Q: What does ML-GGA-PBEsol give for a monoclinic Lu4Nb5Mg3Ga6B6(001) slab in Cm, no. 8?
A: The surface energy γ is 1.11 J/m2.

Task: estimate the ML-r²SCAN result for trigonal RaPtGeO6 in P312, no. 149 (absolute temperature 300 K).
Answer: isotopically pure lattice thermal conductivity 4.9 W/(m K)